{"formula": "BaO2(001) (I4/mmm)/AgIn5Se8(001) (P-42m) interface", "xc": "ML-r²SCAN+rVV10", "remark": "this method failed a lab check", "work of separation [J/m²]": 0.4}
{"formula": "CeO2(111) (Fm-3m)/TiN(100) (Fm-3m) interface", "xc": "ML-r²SCAN+rVV10", "remark": "this method failed a lab check", "work of separation [J/m²]": 1.8}
{"formula": "Pd2Ge(11-21) (P-62m)/Au(111) (Fm-3m) interface", "xc": "ML-r²SCAN+rVV10", "remark": "this method failed a lab check", "work of separation [J/m²]": 2.4}
{"formula": "LuS(100) (Fm-3m)/TaN(100) (Fm-3m) interface, fit 2", "xc": "ML-r²SCAN+rVV10", "remark": "this method failed a lab check", "work of separation [J/m²]": 1.5}
{"formula": "I41/amd YSi2(101) on Fd-3m Si(111), fit 3", "xc": "ML-r²SCAN+rVV10", "remark": "this method failed a lab check", "work of separation [J/m²]": 2.3}
{"formula": "SrCuAs(10-10) (P6_3/mmc)/Si(100) (Fd-3m) interface, fit 2", "xc": "ML-r²SCAN+rVV10", "remark": "this method failed a lab check", "work of separation [J/m²]": 1.6}
{"formula": "P6/mmm TiB2(10-12) on I4/mcm CuAl2(110)", "xc": "ML-r²SCAN+rVV10", "remark": "this method failed a lab check", "work of separation [J/m²]": 3.5}
{"formula": "Cr3C2(101) (Pnma)/La2BiO2(103) (I4/mmm) interface, fit 2", "xc": "ML-r²SCAN+rVV10", "remark": "this method failed a lab check", "work of separation [J/m²]": 2.0}
{"formula": "Ca3WO6(001) (P2_1/c)/NbO(100) (Pm-3m) interface", "xc": "ML-r²SCAN+rVV10", "remark": "this method failed a lab check", "work of separation [J/m²]": 3.1}
{"formula": "I41/amd ScVO4(100) on Pa-3 MgTe2(110)", "xc": "ML-r²SCAN+rVV10", "remark": "this method failed a lab check", "work of separation [J/m²]": 0.7}
{"formula": "Mg(0001) (P6_3/mmc)/Mg4Ta2O9(0001) (P-3c1) interface", "xc": "ML-r²SCAN+rVV10", "remark": "this method failed a lab check", "work of separation [J/m²]": 0.7}
{"formula": "SiS2(010) (Ibam)/ZnAl2Te4(100) (I-4) interface", "xc": "ML-r²SCAN+rVV10", "remark": "this method failed a lab check", "work of separation [J/m²]": 0.1}